Properties predicted by machine learning for known or invented materials (not first-principles results):

When YNiPdGe₂ (I-4m2, tetragonal) is calculated with ML-r²SCAN, the formation energy is -0.75 eV per atom.

We ran ML-r2SCAN+rVV10 on a-SiYOxNy (Si:Y = 83:17, O:N = 83:17) (remark: a learned potential made the glass) and found that its Young's modulus is 95 GPa.

When the Ti₅P₁₃ (151) surface (Cmmm, orthorhombic) is calculated with ML-r²SCAN, the surface energy is 1.06 J/m².

We ran ML-HSE06 with spin–orbit coupling on Al0.5625Ga0.4375P/Al0.0625Ga0.9375As0.75P0.25 on GaAs(001) (remark: this method failed a lab check) and found that its hole barrier from the first layer into the second is -0.53 eV.

When MgZrSe₃ (R-3, rhombohedral) is calculated with ML-r2SCAN+rVV10, the mean lattice thermal conductivity with one isotope of each element at 300 K by the Boltzmann equation in r2SCAN is 3.02 W/(m K).

We ran ML-r2SCAN+rVV10 on a-Bi₂₀Se₄₇Te₃₃ (remark: a learned potential made the glass) and found that its formation energy is -0.07 eV/atom.

When MgFe₂OTe₃ (Pmc2₁, orthorhombic) is calculated with ML-r²SCAN, the formation energy is -0.69 eV per atom.

When a GaN/In₀.₀₆₂₅Al₀.₇₅Ga₀.₁₈₇₅N heterostructure on GaN(10−10) is calculated with ML-HSE06 with spin–orbit coupling (remark: this method failed a lab check), the electron barrier from the first layer into the second is 0.56 eV.